Estimated by a model fitted to DFT

Compound & Case & Functional & Neutral-state association energy [eV] \\
\hline
m-HfO2 & Ti-on-Hf substitution in the first coordination shell of Ta at a site normally held by Hf & surrogate HSE06 & 1.16 \\